Estimates, from a fitted model

Among its properties, Sc$_{0.9}$Yb$_{1.1}$Si$_{2}$O$_{7}$ has an ML-estimated thermal conductivity κ of 4.57 W/(m K).
Parameter used for AuO$_{4}$P — ML-estimated thermal conductivity: 3.71 W/mK
Q: What is the ML-estimated thermal conductivity κ of Mg0.02Co1.98O3?
A: 15.8 W/(m K).
The ML-estimated room-temperature thermal conductivity exhibited by zirconium monogermanide is 14.5 W/(m K).
% Hg$_{5}$SeS$_{4}$: ML-estimated thermal conductivity κ = 1.2 W m⁻¹ K⁻¹
Here we consider Na$_{2}$ZnS$_{2}$, which has an ML-estimated thermal conductivity κ of 2.37 W/(m K).
The ML-estimated thermal conductivity k of PdBr is of order 0.035 W/(cm K).
Just to confirm, the room-temperature ML-estimated thermal conductivity κ of Cu$_{12}$Sb$_{4}$Te$_{13}$ is 1.63 W/(m K).